Surrogate-model predictions

Task: estimate the estimated r2SCAN result for Mg on Zr moving with a neighbouring V_Zr in ZrN (rock-salt).
Answer: long-range migration barrier 3.59 eV

Q: What does estimated r2SCAN give for Br_int [-1] in Si (Fd-3m) (diamond-cubic)?
A: The hopping barrier for long-range diffusion is 1.02 eV.

Task: estimate the ML-predicted r2SCAN result for F_O bound to a nearest-neighbour O vacancy in the +3 charge state in SiO2 (P3221) (α-quartz).
Answer: diffusion barrier 3.28 eV

Task: estimate the ML-estimated r2SCAN result for S_Te + V_Te complex in the -2 charge state in CdTe (F-43m) (zinc-blende).
Answer: energy barrier for diffusion (excluding formation) 1.81 eV

Q: What does surrogate HSE06 give for interstitial C diffusion in ZnTe (F-43m) (zinc-blende, charge -1)?
A: The migration barrier is 0.74 eV.

Task: estimate the ML-predicted r2SCAN result for N(i) in charge state +3 in cuprite Cu2O.
Answer: migration barrier 1.04 eV

Task: estimate the ML-estimated r2SCAN result for the -1 state of C-site Mg with an adjacent C vacancy in SiC (3C).
Answer: activation energy for migration 4.7 eV

Q: What does surrogate HSE06 give for Ta in interstitial configuration [+4] in θ-Al2O3?
A: The kinetic barrier to long-range diffusion is 2 eV.

Q: What does surrogate r2SCAN give for the Pt interstitial in the 0 charge state in fluorite CaF2?
A: The migration enthalpy is 1.09 eV.

Q: What does ML-HSE06 give for In interstitial in charge state +1 in polar orthorhombic HfO2?
A: The energy barrier for diffusion (excluding formation) is 1.67 eV.

Task: estimate the surrogate r2SCAN result for Ta migration by the interstitial mechanism in TiO2 (I41/amd) (anatase, charge +2).
Answer: migration barrier 1.45 eV

Task: estimate the estimated r2SCAN result for the Hf interstitial with charge 0 in zinc-blende GaSb.
Answer: kinetic barrier to long-range diffusion 1.45 eV